None of the values below was calculated or measured; each is a machine-learned estimate of what the named method would yield. Some random noise has been added.

Applied to the first-neighbour pair formed by F at an interstitial site and the Ru_i defect in SiGe, ordered as zinc blende (the real alloy is random), ML-predicted HSE06 gives the pair stabilization energy (energy saved by combining two neutral defects into a neutral complex) as 0.7 eV.
For reference, the ML-predicted HSE06 binding energy (cost of moving the two defects far apart, all species neutral) for the first-neighbour pair formed by In on the Si sublattice and Hf on the Si sublattice in SiGe, ordered as zinc blende (the real alloy is random) is about 0.40 eV.
Estimated defect-pair binding energy for the first-neighbour pair formed by one Sc atom in place of a host Ge atom and Br substituting for Ge in SiGe, ordered as zinc blende (the real alloy is random) (remark: all defects neutral) (ML-predicted HSE06): about 1.35 eV.
For an interstitial B atom bound to the In4V complex in Si (Fd-3m) (remark: all defects neutral), we find the ML-predicted HSE06 interstitial trapping energy to be 1.6 eV.
Estimated neutral complex binding energy for an interstitial Au atom directly beside Sc at an interstitial site in SiGe, ordered as zinc blende (the real alloy is random) (ML-predicted HSE06): 2.1 eV.
The ML-predicted HSE06 prediction for the neutral complex binding energy of the first-neighbour pair formed by a single W interstitial and substitutional N in Ge is 3.4 eV.
For the defect in germanium made by adding a single Mn interstitial to the dopant-decorated vacancy SnV, ML-predicted HSE06 gives the interstitial trapping energy (energy before capture minus energy after, neutral charge states throughout) as 3.1 eV.
Evaluating the pair binding energy (neutral charge states, negative if unbound) for a defect pair in germanium with Na substituting for Ge next to Sn occupying one Ge site with ML-predicted HSE06 gives about 1.1 eV.
For F substituting for Si next to Zn at an interstitial site in silicon, ML-predicted HSE06 gives the complex binding energy (sum of the two neutral formation energies minus that of the neutral pair) as 3.5 eV.
With ML-predicted HSE06, the complex binding energy (sum of the two neutral formation energies minus that of the neutral pair) for the P-on-Ge substitution and the O interstitial in adjacent positions in the SiGe, ordered as zinc blende (the real alloy is random) lattice is about 0.6 eV.
This section concerns Si (Fd-3m) containing interstitial H attached to a monovacancy with two Bi substituted in its first shell, whose interstitial detachment energy (cost of moving the added interstitial far from the cluster, all species neutral) in ML-predicted HSE06 is 2.5 eV.
The pair binding energy (energy of the isolated neutral defects minus that of the neutral pair) that ML-predicted HSE06 assigns to the nearest-neighbour pair of a single Au atom replacing Ge and a vacancy left by a missing Si atom in SiGe is about 1.0 eV.
For a system consisting of a vacant site bordered by two In and two C in substitutional positions in germanium, the ML-predicted HSE06 full dissociation energy (cost of separating the cluster into a vacancy and individual dopants, all neutral) is 1.7 eV.
For reference, the ML-predicted HSE06 defect binding energy (pair and separate parts all uncharged, positive means bound) for Ge containing the Pt-on-Ge substitution and the Ga-on-Ge substitution as nearest neighbours is about -0.2 eV.
With exchange and correlation described by ML-predicted HSE06, the pair binding energy (neutral charge states, negative if unbound) for the 1NN complex of one W atom in place of a host Ge atom with a single Pt atom replacing Ge in SiGe (F-43m) is 0.45 eV.
System: interstitial Pd adjacent to C substituting for Ge in germanium (remark: all defects neutral); functional: ML-predicted HSE06; defect-defect binding energy: 0.12 eV.
This section concerns an interstitial Nb atom adjacent to a single Hf interstitial in silicon, whose pair binding strength (energy by which the neutral pair lies below its separate neutral constituents) in ML-predicted HSE06 is 1.28 eV.
We report the ML-predicted HSE06 trap binding energy (last interstitial only, all species neutral, positive if trapped) for the Nb interstitial held at the vacancy-dopant cluster BeV in silicon as 2.95 eV.
